Values estimated by a neural network for possibly hypothetical materials (not simulated directly).

PtN2 (Pa-3), Pd on N's site | ML-r2SCAN with HSE06 band edges (remark: further charges may be stable) | (+1/0) level relative to the valence band maximum: 0.77 eV